# ML estimates (not first-principles results)

ML-r2SCAN run on Ac₃Al₂RhO₉ (No. 164), Al_Rh + Rh_Al antisite pair, charge: 0 finished: swap energy ΔE_swap for two nearby atoms = 0.3 eV
ML-r2SCAN+rVV10 run on gadolinium tantalate (001) (P2/c) with a Hf₅Si₃(101̄0) (P6₃/mcm) overlayer (remark: this method failed a lab check) finished: W_sep = 2.5 J/m²
ML-r2SCAN with hybrid band edges run on amorphous Sn0.7Zr0.3O2 on GaN (remark: a learned potential made the glass; this method failed a lab check) finished: conduction band offset (Sn₀.₇Zr₀.₃O₂ minus GaN) = -0.5 eV
ML-LDA run on Cu3AuZn2 (C2/m) finished: modulus of elasticity in shear = 42 GPa
ML-GW (G₀W₀@r2SCAN) run on MgAsO3 (C2/c) finished: predicted VBM–CBM gap = 6.4 eV
ML-r2SCAN+rVV10 run on YSbAsSe₂ (No. 62), neutral arsenic-site vacancy (VAs), As-rich finished: defect formation enthalpy ΔHf = 0.9 eV
ML-r2SCAN with HSE06 band edges run on ZrRu/AlGaAs₂(001) contact (remark: this method failed a lab check) finished: n-SBH = 0.8 eV
an ML model of a dielectric-dependent hybrid + spin-orbit coupling run on β-Al0.75In0.5Ga0.75O3/β-Al0.75In0.25GaO3 on β-AlIn0.5Ga0.5O3(010) (remark: this method failed a lab check) finished: valence band offset ΔEv (positive if lower in β-Al₀.₇₅In₀.₂₅GaO₃) = 0.0 eV
ML-HSE06 + spin-orbit coupling run on In₀.₃₇₅Al₀.₂₅Ga₀.₃₇₅As/In₀.₈₁₂₅Al₀.₁₈₇₅As, coherently strained to (001)-oriented GaSb (remark: this method failed a lab check) finished: valence band offset ΔEv (positive if lower in In₀.₈₁₂₅Al₀.₁₈₇₅As) = 0.1 eV
ML-r2SCAN run on LaGaWO₆ (No. 163) finished: hole effective mass = 3 m_e
ML-r2SCAN run on crystalline Cu3AlN4 on amorphous HfO2 with 4.5 O/nm² between them (remark: a learned potential made the glass) finished: rigid work of separation = 3.4 J/m²
ML-r2SCAN+rVV10 run on bilayer ScAsS₄ (remark: this method failed a lab check) finished: work of separation W_sep = 0.24 J/m²
ML-r2SCAN+rVV10 run on RbCa₂Bi₂Sb₂I₁₂Cl₅ (No. 5) finished: hole effective mass = 2.0 m_e
ML-HSE06 + spin-orbit coupling run on In₀.₁₂₅Al₀.₁₂₅Ga₀.₇₅As₀.₁₂₅P₀.₈₇₅/Zn₀.₃₇₅Cd₀.₂₅Mg₀.₃₇₅Se₀.₉₃₇₅Te₀.₀₆₂₅, coherently strained to (001)-oriented Zn₀.₃₇₅Cd₀.₆₂₅Se (remark: this method failed a lab check) finished: valence band offset ΔEv (positive if lower in Zn₀.₃₇₅Cd₀.₂₅Mg₀.₃₇₅Se₀.₉₃₇₅Te₀.₀₆₂₅) = 0.9 eV
ML-r2SCAN+rVV10 run on Sr₄Y₆Fe₂Te₅Ir₃ (112̄0) surface (No. 160) finished: E_vac − EF = 3.0 eV
ML-r2SCAN+U run on Mn₂NbFe₂O₈ (No. 194) finished: average linear thermal expansion coefficient at 300 K = 7 10⁻⁶/K
ML-r2SCAN+rVV10 with HSE06 band edges run on CuGa₂AsTe₂ (No. 119), silicon at the arsenic position (SiAs), in the growth that favours it most (remark: further charges may be stable) finished: midgap formation energy = 0.3 eV
ML-r2SCAN run on Cs₂Zr₂Ag₂Te₃S₃ (No. 11) finished: modulus of elasticity in shear = 15 GPa
ML-r2SCAN run on Al5Co4Ni4Ir3 (Aea2) finished: predicted VBM–CBM gap = 0.0 eV
ML-r2SCAN run on ZnAl₂Se₄ (No. 6) finished: static relative permittivity = 9
ML-r2SCAN with HSE06 band edges run on Ag₃ClSeO₃ (No. 161), silver self-interstitial (Agᵢ) (remark: further charges may be stable) finished: E(0/+) - E_VBM = 2.1 eV
ML-r2SCAN run on Ho₄Hf₂C₅ (No. 12) finished: modulus of elasticity in shear = 86 GPa
ML-r2SCAN run on YbAg₂Si₂ (No. 139) finished: predicted VBM–CBM gap = 0.0 eV
ML-r2SCAN on a learned potential's paths run on SrOsO₃ (No. 140), vacancy-mediated oxygen self-diffusion, path: the easiest finished: diffusion barrier = 2.1 eV